Estimated by a model fitted to DFT

Compound, Symmetry, Case, Theory, Remark, Result
Si, -, Fe(i)–Cl(i) complex, ML-HSE06 hybrid DFT, shallow levels aren't counted, transition level above valence band (+2/+1) 0.14 eV
GaP, F-43m, "Sb migration by the interstitial mechanism, zinc-blende, charge +3", surrogate r2SCAN meta-GGA, -, migration barrier 1.57 eV
TiN, -, N-vacancy-assisted migration of N-site Na, surrogate r2SCAN meta-GGA, -, migration barrier 3.7 eV
rhombohedral LaAlO3, R-3c, Ni on Al's site next to Y on La's site, ML-HSE06 hybrid DFT, -, binding energy (positive if they attract) (Fermi level at the valence band's top) -0.02 eV
tetragonal SrTiO3, I4/mcm, Hf on Sr's site next to La on Sr's site, surrogate HSE06 hybrid DFT, -, binding energy (positive if they attract) (between neutral defects) -0.09 eV
alpha-Al2O3, -, Y(Al)–Li(Al) complex, ML-HSE06 hybrid DFT, shallow levels aren't counted, transition level above valence band (-1/-2) 1.76 eV
zinc-blende SiGe, F-43m, "O on Si's site next to interstitial F, an ordered alloy", estimated HSE06 hybrid DFT, -, binding energy (positive if they attract) (Fermi level at the valence band's top) 1.35 eV
ZnS, F-43m, "W migration by the interstitial mechanism, zinc-blende, charge 0", ML-predicted r2SCAN meta-GGA, -, migration barrier 1.18 eV
ZnTe, -, "Zn-vacancy-assisted migration of Zn-site Lu, 1- charge state", ML-estimated HSE06 hybrid DFT, -, migration barrier 1.57 eV
LiTaO3, R3c, "Pt migration by the interstitial mechanism, rhombohedral, charge +2", ML-estimated r2SCAN meta-GGA, -, migration barrier 2.13 eV
c-In2O3, -, Mn(i)–Mn(In) complex, ML-HSE06 hybrid DFT, -, binding energy (positive if they attract) (Mn_In(+1) + Mn_i(+3) → Mn_In–Mn_i(+4)) -0.31 eV
monoclinic ZrO2, -, Ta(Zr)–Al(Zr) complex, ML-HSE06 hybrid DFT, shallow levels aren't counted, transition level above valence band (+1/0) 0.71 eV